Properties predicted by machine learning for known or invented materials

Within ML-r2SCAN+rVV10, Er4RuHg in F-43m is found to have an elastic shear modulus of 33.1 GPa.